# Values estimated by a neural network for possibly hypothetical materials (not first-principles results)

Task: estimate the ML-r²SCAN+U result for monoclinic CeZnSc5O10 (space group P21/c).
Answer: predicted band gap 1.38 eV

Task: estimate the ML-r2SCAN result for rhombohedral Tc3C2 (space group R-3m).
Answer: formation energy 0.04 eV/atom

Task: estimate the ML-r²SCAN+rVV10 result for orthorhombic Y5Ge6 (space group Cmmm).
Answer: bulk modulus 86 GPa

Q: What does an ML model of a dielectric-dependent hybrid with spin–orbit coupling give for β-(AlxGa1−x)2O3 (x = 0.625)/β-(AlxGa1−x)2O3 (x = 0.25), strained to β-Al0.25Ga1.75O3 (010) (remark: this method failed a lab check)?
A: The electron barrier from the first layer into the second is -0.83 eV.

Q: What does ML-r2SCAN give for tetragonal Sr5AgAu2 (space group I4/mcm)?
A: The predicted band gap is 0.00 eV.

Task: estimate the ML-r2SCAN result for monoclinic Ce5AcN6 (space group C2/m).
Answer: formation energy -1.62 eV/atom

Q: What does ML-r²SCAN+rVV10 give for monoclinic LiMgGa2SbTe3 (space group Cm)?
A: The formation energy is -0.60 eV/atom.

Task: estimate the ML-r²SCAN+rVV10 with HSE06 band edges result for Cu2O(110) covered by NbPd3(112) (remark: this method failed a lab check).
Answer: electron barrier 0.85 eV